formula & symmetry & functional & ε$_∞$ \\
\hline
magnesium vanadium oxide (MgV$_2$O$_6$) & C2/c & ML-HSE & 3.42 \\
LiMg2GaTe4 & I-4 & ML-HSE & 5.68 \\
cesium fluoride (CsF) & Fm$\bar{3}$m & ML-r²SCAN & 2.30 \\
mercury vanadium oxide (HgV$_2$O$_6$) & C2/m & ML-PBE0 & 4.90 \\